Estimates from a network trained on simulations (not first-principles results)

At the ML-r²SCAN level, non-crystalline WCo (atomic ratio W:Co = 56:44) (remark: a learned potential made the glass; the modulus is about 15% above a fully relaxed glass's) shows a Young's modulus of elasticity of 205 GPa.

According to ML-r²SCAN+rVV10, glassy Si–Al–Ba–Sr–O–N (21.1 at.% Si, 13.3 at.% Al, 7.3 at.% Ba, 4.1 at.% Sr, 15.2 at.% O and 39 at.% N) (remark: a learned potential made the glass) has a Young's modulus of elasticity of 124 GPa.

At the ML-r²SCAN+rVV10 level, amorphous Si<sub>0.94</sub>Ta<sub>0.06</sub>O<sub>2.03</sub> (remark: a learned potential made the glass) shows a Young's modulus of elasticity of 67 GPa.

According to ML-r²SCAN+rVV10, amorphous La89Lu11 oxynitride with 14% N (remark: a learned potential made the glass) has a Young's modulus of elasticity of 75 GPa.

At the ML-r²SCAN+rVV10 level, amorphous Ta52Fe27Sc14Ti7 oxide (remark: a learned potential made the glass) shows a Young's modulus of elasticity of 98 GPa.

According to ML-r²SCAN+rVV10, glassy La–Ba–O–N (43.8 at.% La, 5.4 at.% Ba, 10.2 at.% O and 40.6 at.% N) (remark: a learned potential made the glass) has a Young's modulus of elasticity of 52 GPa.

At the ML-r²SCAN+rVV10 level, glassy GeSiTe (atomic ratio Ge:Si:Te = 58:6:36) (remark: a learned potential made the glass) shows a Young's modulus of elasticity of 42 GPa.

According to ML-r²SCAN+rVV10, amorphous Zr56Al34S10 oxide (remark: a learned potential made the glass) has a Young's modulus of elasticity of 130 GPa.

At the ML-r²SCAN+rVV10 level, glassy Y₂₄.₄B₁₅.₆O₆₀ (remark: a learned potential made the glass) shows a Young's modulus of elasticity of 98 GPa.

According to ML-r²SCAN+rVV10, glassy GeTeSe (atomic ratio Ge:Te:Se = 5:11:84) (remark: a learned potential made the glass) has a Young's modulus of elasticity of 13 GPa.

According to ML-r²SCAN+rVV10, glassy Pb₃₈.₉Zr₇.₄O₅₃.₇ (remark: a learned potential made the glass) has a Young's modulus of elasticity of 35 GPa.

According to ML-r²SCAN+rVV10, glassy Ti₁₈.₂Ge₁₀.₆B₅.₅O₆₅.₈ (remark: a learned potential made the glass) has a Young's modulus of elasticity of 79 GPa.

According to ML-r²SCAN+rVV10, glassy Sn₂₀.₁Y₈.₃In₇.₆O₆₄ (remark: a learned potential made the glass) has a Young's modulus of elasticity of 121 GPa.

According to ML-r²SCAN, non-crystalline NiMoAl (atomic ratio Ni:Mo:Al = 45:40:15) (remark: a learned potential made the glass; the modulus is about 15% above a fully relaxed glass's) has a Young's modulus of elasticity of 157 GPa.

At the ML-r²SCAN+rVV10 level, amorphous Ta60Co27B13 oxide (remark: a learned potential made the glass) shows a Young's modulus of elasticity of 87 GPa.

According to ML-r²SCAN+rVV10, glassy Si₂₄.₃La₅.₂Ca₄.₅Li₃.₄O₆₂.₆ (remark: a learned potential made the glass) has a Young's modulus of elasticity of 69 GPa.

At the ML-r²SCAN level, non-crystalline NiIrTaP (atomic ratio Ni:Ir:Ta:P = 48:20:17:15) (remark: a learned potential made the glass; the modulus is about 15% above a fully relaxed glass's) shows a Young's modulus of elasticity of 148 GPa.

According to ML-r²SCAN, non-crystalline ZrLaNi (atomic ratio Zr:La:Ni = 59:26:15) (remark: a learned potential made the glass; the modulus is about 15% above a fully relaxed glass's) has a Young's modulus of elasticity of 45 GPa.

At the ML-r²SCAN+rVV10 level, glassy GeSbTeSe (atomic ratio Ge:Sb:Te:Se = 8:48:11:33) (remark: a learned potential made the glass) shows a Young's modulus of elasticity of 24 GPa.

At the ML-r²SCAN+rVV10 level, amorphous Si80Nb20 oxynitride with 91% N (remark: a learned potential made the glass) shows a Young's modulus of elasticity of 206 GPa.

According to ML-r²SCAN+rVV10, amorphous Al35Hf31Sr25Zr9 oxynitride with 22% N (remark: a learned potential made the glass) has a Young's modulus of elasticity of 110 GPa.

At the ML-r²SCAN+rVV10 level, glassy InSbTe (atomic ratio In:Sb:Te = 42:29:29) (remark: a learned potential made the glass) shows a Young's modulus of elasticity of 34 GPa.

At the ML-r²SCAN+rVV10 level, amorphous Hf72La19B9 oxide (remark: a learned potential made the glass) shows a Young's modulus of elasticity of 123 GPa.

At the ML-r²SCAN+rVV10 level, glassy TiCoCH (atomic ratio Ti:Co:C:H = 77:6:8:9, ρ = 2.058 g/cm³) (remark: a learned potential made the glass) shows a Young's modulus of elasticity of 107 GPa.

According to ML-r²SCAN+rVV10, amorphous La<sub>2</sub>O<sub>3</sub>-TiO<sub>2</sub> (35.1 mol% La<sub>2</sub>O<sub>3</sub>, balance TiO<sub>2</sub>) (remark: a learned potential made the glass) has a Young's modulus of elasticity of 93 GPa.

At the ML-r²SCAN+rVV10 level, glassy SnTeS (atomic ratio Sn:Te:S = 7:6:87) (remark: a learned potential made the glass) shows a Young's modulus of elasticity of 12 GPa.

At the ML-r²SCAN+rVV10 level, amorphous In52Zn23Zr15Ga10 oxide (remark: a learned potential made the glass) shows a Young's modulus of elasticity of 108 GPa.

According to ML-r²SCAN+rVV10, amorphous Al73La27 oxynitride with 15% N (remark: a learned potential made the glass) has a Young's modulus of elasticity of 119 GPa.

According to ML-r²SCAN, non-crystalline NiTaMgSb (atomic ratio Ni:Ta:Mg:Sb = 60:16:9:15) (remark: a learned potential made the glass; the modulus is about 15% above a fully relaxed glass's) has a Young's modulus of elasticity of 102 GPa.

According to ML-r²SCAN+rVV10, glassy Hf₃₀Al₂.₄Zr₁.₃O₆₆.₃ (remark: a learned potential made the glass) has a Young's modulus of elasticity of 152 GPa.

At the ML-r²SCAN+rVV10 level, glassy In₁₇.₁Zn₁₁.₇Al₉.₆Sn₃.₃O₅₈.₃ (remark: a learned potential made the glass) shows a Young's modulus of elasticity of 111 GPa.

At the ML-r²SCAN+rVV10 level, amorphous Na21Sb28S51 (remark: a learned potential made the glass) shows a Young's modulus of elasticity of 23 GPa.